Machine-learning estimates for possibly hypothetical materials

ML-r²SCAN run on LaPaO4 (I-4m2), (001) surface finished: specific surface energy = 1.1 J m⁻²